## Pd(111) contact to 1L-SnO
ML-r2SCAN+rVV10 results
work of adhesion W_adh for rigid separation: 2.35 J/m^2

## VS2 contact to 1L-PbI2
ML-r2SCAN+rVV10 results
work of adhesion W_adh for rigid separation: 0.21 J/m^2